Estimated by a model fitted to DFT

[surrogate r2SCAN+rVV10] tetragonal Ta2Si (112)/C40 NbGe2 (0001) junction: work of separation (WoS) = 3.82 J m-2